The numbers that follow are not calculations or measurements: all are machine-learned estimates of what the specified method would give. Some random noise has been added.

We report the surrogate HSE06 neutral-pair binding energy for substitutional Pt on the Ge site paired with one Na atom in an interstitial position at nearest-neighbour distance in SiGe, ordered as zinc blende (the real alloy is random) as 1.3 eV.
Surrogate HSE06 puts the overall binding energy for the Al3InV cluster in Ge (Fd-3m) (remark: all defects neutral) at 2.4 eV.
For reference, the surrogate HSE06 attachment energy (one extra neutral interstitial joining a neutral cluster, positive if bound) for Si containing an extra Ti atom between lattice sites attached to a cluster of one Bi substituted next to a vacancy is about 2.4 eV.
For the complex binding energy (sum of the two neutral formation energies minus that of the neutral pair) of SiGe (F-43m) with one Sc atom in place of a host Si atom sitting right next to substitutional In on the Ge site, surrogate HSE06 yields 0.5 eV.
Turning to the 1NN complex of the Cr_Ge substitutional defect with a single C interstitial in SiGe, the surrogate HSE06 defect binding energy (pair and separate parts all uncharged, positive means bound) amounts to about 2.7 eV.
For reference, the surrogate HSE06 pair binding energy (energy of the isolated neutral defects minus that of the neutral pair) for a substitutional In atom in the first coordination shell of a single Li interstitial in Si (Fd-3m) is 1.3 eV.
Within the surrogate HSE06 approximation, the trapping energy (energy released when the neutral cluster binds one more neutral interstitial) for interstitial Hf trapped by the vacancy-dopant cluster Al2V in germanium takes the value 2.0 eV.
The surrogate HSE06 value of the neutral binding energy (referenced to the two isolated neutral defects, positive if pairing is favoured) for the nearest-neighbour configuration of substitutional Au on the Ge site and one Ta atom in an interstitial position in Ge is 1.7 eV.
Property: binding energy (neutral pair relative to its separate neutral parts, positive if bound); system: an extra Cu atom between lattice sites with the Ag interstitial as its nearest neighbour in SiGe, ordered as zinc blende (the real alloy is random); surrogate HSE06 value: about 0.21 eV.
Based on surrogate HSE06, the neutral complex binding energy for the centre in SiGe, ordered as zinc blende (the real alloy is random) resulting from the capture of the Ni interstitial by a single Ge vacancy is estimated at about 3.34 eV.
